Estimates for ideal, clean interfaces

At the ML-estimated r2SCAN+rVV10 level, P63mc MoN(11-20) on P63/mmc MoSe2(0001) (remark: this method failed a lab check: work of separation) shows a work of separation of 1.19 J/m².
According to ML-estimated r2SCAN+rVV10, orthorhombic Na₂PtO₂ (011) with a cubic BaO (100) overlayer has a work of separation of 0.54 J/m².
At the ML-estimated r2SCAN+rVV10 level, cubic YbHg (100) with a cubic HoMg (100) overlayer shows a work of separation of 2.73 J/m².
According to ML-estimated r2SCAN+rVV10, monoclinic BiSe₂ (101̄) with a rhombohedral CaGa₂As₂ (112̄0) overlayer has a work of separation of 1.03 J/m².
According to ML-estimated r2SCAN+rVV10, Pb (111) bonded to lithium niobate-structured LiTaO₃ (112̄0) (remark: this method failed a lab check: a work of adhesion's change between two substrates) has a work of separation of 0.43 J/m².
According to ML-estimated r2SCAN+rVV10, rhombohedral Cr₂O₃ (0001) with a cubic BN (111)A overlayer has a work of separation of 3.96 J/m².
At the ML-estimated r2SCAN+rVV10 level, cubic KF (100) with a tetragonal Hf₃Te₂ (001) overlayer (remark: this method failed a lab check: work of separation) shows a work of separation of 0.22 J/m².
According to ML-estimated r2SCAN+rVV10, cubic CuI (100) with a cubic AlP (100) overlayer has a work of separation of 0.66 J/m².
According to ML-estimated r2SCAN+rVV10, cubic Li₂Se (110) with a monoclinic As₂Te₃ (201) overlayer has a work of separation of 0.29 J/m².
At the ML-estimated r2SCAN+rVV10 level, Pnma ZrGe(010) on C2/c SrGeO3(11-1) (remark: this method failed a lab check: work of separation) shows a work of separation of 1.51 J/m².
According to ML-estimated r2SCAN+rVV10, cubic LaPd₃ (111) with a TaN (101̄1) (P6̄m2) overlayer has a work of separation of 3.15 J/m².
At the ML-estimated r2SCAN+rVV10 level, orthorhombic Cu₂SnTe₃ (121) with a tetragonal NbIr (101) overlayer shows a work of separation of 2.22 J/m².
According to ML-estimated r2SCAN+rVV10, P63/mmc Nb2GaC(0001) on P63/mmc Li3As(0001) (remark: this method failed a lab check: work of separation) has a work of separation of 1.54 J/m².
According to ML-estimated r2SCAN+rVV10, tetragonal BaCu₂O₂ (001) with a tetragonal MgF₂ (100) overlayer has a work of separation of 0.59 J/m².
At the ML-estimated r2SCAN+rVV10 level, cubic GaAs (111)A with an orthorhombic PbBr₂ (001) overlayer shows a work of separation of 0.35 J/m².
According to ML-estimated r2SCAN+rVV10, rhombohedral MoS₂ (0001) with an orthorhombic YSi (001) overlayer (remark: this method failed a lab check: work of separation) has a work of separation of 0.9 J/m².